ML-r2SCAN+rVV10 gives cubic Ge (100) on a monoclinic ZrS₃ (001) substrate (remark: this method failed a lab check) a work of separation of 0.63 J/m². ML-r2SCAN+rVV10 with HSE06 band edges predicts that tetragonal Si₃Ge (112) [diamond structure (110)] covered by rhombohedral BiFeO₃ (11-20) has a valence offset (film less substrate) of -2.34 eV. ML-r2SCAN+rVV10 with HSE06 band edges predicts that titanium replacing selenium (Ti_{Se}) in Ge₃Se₂Te (space group P3m1) (in the growth that favours it most) (remark: further charges may be stable) has a formation energy with Fermi level in mid gap of 2.18 eV. ML-r2SCAN+rVV10 with HSE06 band edges gives SiO₂ (001) [P4₁2₁2] covered by anti-Ruddlesden-Popper Ca₄P₂O (110) a valence offset (film less substrate) of 4.65 eV. ML-HSE06 on a learned potential's paths predicts that Hf migration by the vacancy mechanism in BiGaHf2Ti4O16 (space group P2/c) (charge: 2, path: the easiest) has a migration barrier of 2.78 eV. ML-r²SCAN gives a (010)-oriented Sc₃Te₆Y surface (space group C2/m) an ionization energy of 5.26 eV. ML-r²SCAN gives the Co–Al antisite pair in Al₂Co₂₁Si₆ (space group Fm-3m) (charge: 0) an energy to exchange two nearby atoms of 0.08 eV. ML-r2SCAN+rVV10 with HSE06 band edges predicts that I4/mcm Nb5Si3(110) on P4mm PbTiO3(100) (remark: this method failed a lab check) has an electron barrier of 0.29 eV. ML-r2SCAN+rVV10 predicts that the (023) surface of Y6PtSe4 (space group Cmcm) has a surface energy of 1.03 J/m2. ML-r2SCAN+rVV10 predicts that a (100)-oriented AlCdInS₄ surface (space group Pnma) has an ionization energy of 6.74 eV. ML-r2SCAN, from the Fermi surface predicts that CuYZn (space group P-62m) has a mean plasma frequency of 4.36 eV. ML-r²SCAN gives a (10-1)-oriented CoNbSi surface (space group P2/m) a work function of 4.24 eV.